# Approximate values from a learned model for materials that may not exist

At the ML-r2SCAN level, SrInZn3 (I4mm, #107) shows a formation energy from the elements of -0.30 eV atom⁻¹.
At the ML-r2SCAN, quasi-harmonic to first order level, NbTaC2 (R-3m, #166) shows a mean linear thermal expansion coefficient at room temperature from r2SCAN of 6.3 ×10⁻⁶ K⁻¹.
According to ML-r2SCAN+rVV10, Sr3BiN (P63/mmc, #194) (temperature: 300) has a lattice contribution to the thermal conductivity at room temperature (directional average, single isotope per element, r2SCAN + BTE) of 2.52 W/(m·K).
At the ML-r2SCAN level, the Bi3W/a-HfO2 interface (remark: a learned potential made the glass; this method failed a lab check) shows an eWF of 4.34 eV.
At the ML-r2SCAN level, La2WN3 (C2/m, #12) shows a bulk resistivity at room temperature of 86 micro-ohm cm.
At the ML-HSE06 level, Ra3Fe4Hg3F24 (Cc, #9) shows an electronic dielectric constant of 2.60.
According to ML-r2SCAN+rVV10, amorphous Si56P26Al18 oxynitride with 32% N (remark: a learned potential made the glass) has an elastic modulus of 119 GPa.
At the ML-r2SCAN level, Y2Mo3S12 (P-421m, #113) shows a shear modulus μ of 16.3 GPa.
According to ML-r2SCAN, Re3Bi on amorphous HfSiO4 (remark: a learned potential made the glass; this method failed a lab check) has an eWF of 4.49 eV.
According to ML-HSE06+SOC, In0.3125Ga0.6875As0.6875P0.3125/Si0.8125Ge0.125Sn0.0625, strained to GaAs (001) (remark: this method failed a lab check) has a valence-band edge of the first layer above that of the second layer of -0.09 eV.
According to ML-r2SCAN+rVV10, C6H3O4N2Cl (P21/c, #14) has a shear modulus μ of 6.7 GPa.
At the ML-r2SCAN+rVV10 level, amorphous 25.8Ga2O3–26.4TeO2–23.9ZrO2–23.9PbO (mol%) (remark: a learned potential made the glass) shows an elastic modulus of 61 GPa.
At the ML-r2SCAN level, a neutral Li monovacancy in SrLiAs2 (Pbcm, #57) (in the lithium-rich limit) shows an E_form of 1.88 eV.
At the ML-r2SCAN+rVV10 with HSE06 band edges level, a cubic LiF (100)/tetragonal MgGeP2 (110) stack shows a valence-band edge of the film above that of the substrate of -5.30 eV.
According to ML-HSE06, LaB3O6 (C2/c) has a static dielectric constant κ of 9.1.
At the ML-r2SCAN+U and HSE06 level, lithium gadolinium tetraphosphate (C2/c, #15) shows a static dielectric constant κ of 6.12.